Estimates for ideal, clean interfaces

R-3c InF3(0001) on R-3 MgPdF6(0001) was studied in ML-predicted r2SCAN+rVV10, where its ideal work of separation equals 0.8 J m⁻².
Within ML-predicted r2SCAN+rVV10, tin(100) deposited on yttrium diboride (10−11) (aluminium diboride structure) (remark: this method has passed no lab check, and failed one on pairs that react) is found to have an ideal work of separation of 1.9 J m⁻².
Within ML-predicted r2SCAN+rVV10, the perovskite Ti3AlC(111)/cubic lithium sulfide (111) interface (remark: this method failed a lab check: work of separation) is found to have an ideal work of separation of 0.8 J m⁻².
the A15 Nb3Te(111)/trigonal platinum diselenide (0001) interface was studied in ML-predicted r2SCAN+rVV10, where its ideal work of separation equals 2.3 J m⁻².
Within ML-predicted r2SCAN+rVV10, rhodium(111) deposited on antimony trioxide (100) (valentinite structure) (remark: this method failed a lab check: a work of adhesion's change between two substrates) is found to have an ideal work of separation of 0.8 J m⁻².
the cubic BaMoO3(111)/fcc aluminum(100) interface was studied in ML-predicted r2SCAN+rVV10, where its ideal work of separation equals 2.6 J m⁻².
the tetragonal molybdenum disilicide (101)/orthorhombic BiTi8O7(010) interface was studied in ML-predicted r2SCAN+rVV10, where its ideal work of separation equals 2 J m⁻².
the tetragonal Cr5B3(001)/trigonal calcium iodide (0001) interface was studied in ML-predicted r2SCAN+rVV10 (remark: this method failed a lab check: work of separation), where its ideal work of separation equals 0.3 J m⁻².